Estimates, from a fitted model

Columns: ML-estimated energy gap [eV]; ML-estimated formation enthalpy [eV/atom]; ML-estimated Knoop hardness [gigapascals]; ML-estimated thermal expansion coefficient [10⁻⁶ K⁻¹]; ML-estimated bulk modulus B [GPa]
CsCoBr₃ 2.9 -1.31 0.84 30.7 15.8
Rb₀.₇₅Na₀.₂₅K₃Sn₃Se₈ 2.1 -0.89 1.03 23.9 15.8
Na₀.₈₄Cu₀.₁₆In₅S₈ 2.0 -0.80 2.42 14.6 63
Rb₂AgBiCl₆ (rubidium silver bismuth chloride) 2.7 -1.48 0.77 24.1 26.8
Sm1.24Y0.76O3 5.0 -3.85 7.8 8.9 143
La₁.₈₂Y₀.₁₈Zr₂O₇ 5.0 -3.86 11.0 9.8 166
Zn₄In₃Ag₃Se₉S 1.6 -0.62 1.81 6.9 52
Nd2Te2.96Se0.04 1.0 -1.68 2.08 14.2 57
Cu₂In₂SnS₆ 1.3 -0.58 2.55 11.0 57
hexagonal In₂B(NO₄)₃ [P6₃/m, no. 176] 4.3 -0.92 1.59 22.5 28.6
ErOI 4.5 -2.99 3.10 17.6 41.5
HgGaTe₃Cu 0.69 -0.28 1.58 8.6 46.8
Ga₀.₃₅In₁.₆₅Se₃ 1.9 -0.67 2.23 10.3 34.7
Na₃Ga₃Ge₇S₂₀ 3.2 -0.76 3.28 11.5 28.6
Ca2TaP3 1.0 -1.09 5.2 11.6 61
KB5CdO9 3.9 -2.51 6.8 15.0 47.1
Ru₀.₇AsOs₀.₃S 1.1 -0.55 10.2 7.4 154
Sc₂SeO₆ 4.5 -2.59 6.8 7.8 165
Sn4SeBr6 2.5 -0.76 0.51 27.8 21.4
Rb₀.₇Cs₀.₃HoSe₂ 3.0 -1.96 1.64 16.6 39.1
Na₅TmSi₂O₈ 5.6 -2.83 4.59 14.8 74
BaGeN2 3.3 -0.75 7.6 9.1 102
GdMg₂VS₆ 1.3 -1.54 3.04 12.2 59
InSr₂Te₅Y 1.4 -1.42 1.83 13.9 33.0